- rhombohedral PuFeNa2O6 [R3]: ML-r²SCAN+U shifted to the HSE06 gap birefringence at 589 nm 0.053
- PbBiO2I [Cmcm]: ML-r²SCAN shifted to the HSE06 gap birefringence at 589 nm 0.132
- monoclinic AlInTe3 [Cc]: ML-r²SCAN+rVV10 shifted to the HSE06 gap birefringence at 589 nm 0.27
- Na2HgS2 [Pbca]: ML-r²SCAN+rVV10 shifted to the HSE06 gap birefringence at 589 nm 0.38
- monoclinic Ga2ZnTeO6 [C2/c]: ML-r²SCAN shifted to the HSE06 gap birefringence at 589 nm 0.120
- rhombohedral CaY7Cl12 [R-3]: ML-r²SCAN+rVV10 shifted to the HSE06 gap birefringence at 589 nm 0.60
- monoclinic TcTl2Al7Ca7Cl41 [Cc]: ML-r²SCAN+rVV10 shifted to the HSE06 gap birefringence at 589 nm 0.0109
- monoclinic C8H20N2O2S [C2/c]: ML-r²SCAN+rVV10 shifted to the HSE06 gap birefringence at 589 nm 0.030
- rhombohedral MgCaSe2 [R3m]: ML-r²SCAN shifted to the HSE06 gap birefringence at 589 nm 0.042
- CsInAs4 [C2]: ML-r²SCAN+rVV10 shifted to the HSE06 gap birefringence at 589 nm 0.74
- KNa2SbS4 [I-42m]: ML-r²SCAN+rVV10 shifted to the HSE06 gap birefringence at 589 nm 0.031
- rhombohedral Mo4Ag12O17 [R-3m]: ML-r²SCAN+U shifted to the HSE06 gap birefringence at 589 nm 0.075
- orthorhombic AlLaSe3 [Pna2_1]: ML-r²SCAN shifted to the HSE06 gap birefringence at 589 nm 0.065
- monoclinic Ni2SrO4 [C2]: ML-r²SCAN+U shifted to the HSE06 gap birefringence at 589 nm 0.46
- triclinic Hf3ScN5 [P-1]: an ML model of an independent-particle absorption spectrum (r²SCAN, shifted to HSE06's gap) birefringence at 589 nm 0.171
- C7H9BaO2 [C2/c]: ML-r²SCAN+rVV10 shifted to the HSE06 gap birefringence at 589 nm 0.144
- Ag2CdSeBr2 [Cmc21]: ML-r²SCAN+rVV10 shifted to the HSE06 gap birefringence at 589 nm 0.101
- triclinic RuCo3La4O12 [P-1]: ML-r²SCAN+U shifted to the HSE06 gap birefringence at 589 nm 0.41
- rhombohedral Y3PO6 [R-3]: ML-r²SCAN+U shifted to the HSE06 gap birefringence at 589 nm 0.0244
- Ba2CdZnO2Te2 [P3m1]: ML-r²SCAN+rVV10 shifted to the HSE06 gap birefringence at 589 nm 0.27
- monoclinic U3TlCs2O12 [C2/m]: ML-r²SCAN shifted to the HSE06 gap birefringence at 589 nm 0.035
- YGa(PO4)2 [P-3]: ML-r²SCAN shifted to the HSE06 gap birefringence at 589 nm 0.0240
- monoclinic TiHf2Ca3O9 [Cm]: ML-r²SCAN shifted to the HSE06 gap birefringence at 589 nm 0.0231
- HfGe(LuO3)2 [R-3]: ML-r²SCAN shifted to the HSE06 gap birefringence at 589 nm 0.071
- K2LaPuSe4 [P2/m]: ML-r²SCAN+rVV10 shifted to the HSE06 gap birefringence at 589 nm 0.27
- tetragonal TiPtCd2O6 [I4/m]: ML-r²SCAN shifted to the HSE06 gap birefringence at 589 nm 0.038
- triclinic PrNa3Br6 [P-1]: ML-r²SCAN+rVV10 shifted to the HSE06 gap birefringence at 589 nm 0.0188
- SbSeO3 [C2/c]: ML-r²SCAN+U shifted to the HSE06 gap birefringence at 589 nm 0.178
- monoclinic Ti2SrO5 [C2]: ML-r²SCAN shifted to the HSE06 gap birefringence at 589 nm 0.057
- TaCr3BiO11 [P-31c]: ML-r²SCAN+U shifted to the HSE06 gap birefringence at 589 nm 0.205
- orthorhombic NaH2OI [Pmma]: ML-r²SCAN+rVV10 shifted to the HSE06 gap birefringence at 589 nm 0.079
- orthorhombic CsBaN2H3 [Pnma]: ML-r²SCAN shifted to the HSE06 gap birefringence at 589 nm 0.073